# Approximate values from a learned model for possibly hypothetical materials (not simulated directly)

## tetragonal P4Zn (space group P41212)
ML-HSE results
estimated VBM–CBM gap: 1.42 eV